README: all listed values are machine-learned estimates of what the stated method would give and should not be cited as calculations or measurements. Some random noise has been added.

In ML-DFT-r2SCAN, the interface segregation energy (referenced to the dopant inside the semiconductor, negative if the best interface site attracts it) associated with the In_Si substitutional defect where amorphous Al2O3 meets Si3Ge(001) (remark: an idealized interface; a learned potential made the glass) is about -1.0 eV.
ML-DFT-HSE06 puts the binding energy of the complex (neutral pair from neutral constituents, energy released on pairing) for the Br_{Ge}–P_{Si} complex in zinc blende SiGe (an ordered alloy) at about 1.6 eV.
In ML-DFT-r2SCAN, the interfacial segregation energy (energy at the preferred interface site, taking the semiconductor interior as zero) associated with H at an interstitial site sitting between the amorphous TiO2 film and the Ge(001) surface (remark: an idealized interface; a learned potential made the glass) is -2.3 eV.
Checked the ML-DFT-HSE06 binding energy (positive if they attract) (between neutral defects) for C at the O position next to a Zn interstitial defect in α-quartz germanium dioxide and got 4.0 eV.
For one N atom in place of a host Si atom where C49-TiSi2 meets SiGe(001) (remark: an idealized interface), the ML-DFT-r2SCAN segregation energy (dopant energy at the best interface site minus that inside the semiconductor) is about -3.29 eV.
Q: What is the ML-r2SCAN+rVV10 relaxed separation work for Ag(111) bonded to Ta-terminated aluminium diboride-type TaB2(0001) with H impurities at 6.9e14 cm⁻² in between (remark: this method has passed no lab check, and failed one on pairs that react)? A: about 2.4 J/m².
As for the In-on-Si substitution at the Hf/SiGe(001) interface (remark: an idealized interface), the solute segregation energy (energy with the dopant at its preferred interface site less that with it in the semiconductor) with ML-DFT-r2SCAN comes out at -1.1 eV.
Our ML-DFT-r2SCAN estimate of the bulk-to-interface transfer energy (dopant energy at the best interface site minus that in the semiconductor) for one Fe atom in an interstitial position at the TiSi2 (C54)/Ge(111) interface (remark: an idealized interface) is -2.9 eV.
Turning to diamond cubic silicon (Fd-3m) containing interstitial Cr attached to a complex of one vacancy and two Ga on adjoining lattice sites, the ML-DFT-HSE06 trap binding energy (last interstitial only, all species neutral, positive if trapped) amounts to 2.3 eV.
Entry for Ge on the Si sublattice sitting between the NiGe film and the Si(001) surface (remark: an idealized interface): ML-DFT-r2SCAN dopant segregation energy (positive if the dopant prefers the semiconductor interior to every interface site) = 0.0 eV.
Our ML-DFT-r2SCAN estimate of the segregation energy (final minus initial energy as the dopant leaves the semiconductor interior for the best interface site) for a substitutional S atom where CoSi2 meets Si(111) (remark: an idealized interface) is -1.73 eV.
Property: interfacial dopant segregation energy; system: the amorphous Al0.8Y0.2O1.5/Ge(001) interface with substitutional Zn (remark: an idealized interface; a learned potential made the glass); ML-DFT-r2SCAN value: about -0.3 eV.
The value we adopt for the ML-DFT-r2SCAN segregation energy per atom (most stable interface position minus a position inside the semiconductor) of Sb on the Ge sublattice at the buried interface of Mo3Ge (A15)-covered Ge(111) (remark: an idealized interface) is -1.1 eV.
ML-DFT-HSE06 binding energy (neutral pair from neutral constituents, positive if bound) for a Li–Fe defect pair (Li$_{i}$–Fe$_{Ge}$) in zinc-blende Si$_{0.5}$Ge$_{0.5}$ (F-43m, cubic, an ordered alloy): 1.5 eV.
For the interstitial trapping energy of the defect in diamond-cubic Ge (Fd-3m) made by adding interstitial W to a vacancy decorated with three N on adjacent substitutional sites (remark: all defects neutral), ML-DFT-HSE06 yields 4.3 eV.
The ML-DFT-r2SCAN best-site segregation energy (interface minus semiconductor interior) for Mg at a site normally held by Ge at the junction of Ti and Ge(001) (remark: an idealized interface) is -1.8 eV.
Within ML-DFT-HSE06, the binding energy (positive if they attract) (between neutral defects) for the S_{Te}–Zn_{i} center in ZnTe (zinc telluride) comes to about 0.5 eV.
Evaluating the dopant segregation energy (positive if the dopant prefers the semiconductor interior to every interface site) for Be occupying one Si site placed at the TiCu2Al (relaxed from COD 1541231)-on-Si(111) interface (remark: an idealized interface) with ML-DFT-r2SCAN gives -2.0 eV.
